Estimated by a model fitted to DFT

## SrCaGe(001) deposited on In4Se3(100)
ML-estimated r2SCAN+rVV10 results
work of separation: 1.29 J/m²

## PaIr3(100) deposited on YGe(001)
ML-estimated r2SCAN+rVV10 results
work of separation: 3.92 J/m²